Estimates for ideal, clean interfaces

At the surrogate r2SCAN+rVV10 level, Fm-3m Rh(111) on P-3m1 TiTe2(0001) shows a work of separation of 1.81 J/m².
According to surrogate r2SCAN+rVV10, Cmcm Zr3AlN(001) on P6/mmm ScB2(11-20) has a work of separation of 3.52 J/m².